Estimates, from a fitted model

# ML-estimated H_V [gigapascals]; ML-estimated Debye temperature θ_D [kelvins]
NaHf$_{2}$Se$_{6}$ = 1.68, 184
Co2Si4Mo = 10.9, 535
Lu2IrS5B = 5.3, 261
Nb$_{1.8}$Mo$_{1.2}$Sn = 6.8, 361
YbC$_{12}$ = 27.9, 657
Si$_{3}$Ge$_{0.9}$Ga$_{0.1}$ = 8.7, 500
ErLiS3Sr3Te2 = 2.53, 250
CuAsPtSe$_{2}$ = 2.37, 249